Rough figures, taken from calculations and perturbed at random

With approximate HSE06, we obtain for the Li_i defect and C substituting for O side by side in monoclinic HfO2 [P21/c] (remark: the host may rearrange around C_O–Li_i(+7); C_O–Li_i(+7) may not be converged; the host may rearrange around C_O(+6); C_O(+6) may not be converged) a binding energy (positive if they attract) (C_O(+6) + Li_i(+1) → C_O–Li_i(+7)) of -0.92 eV.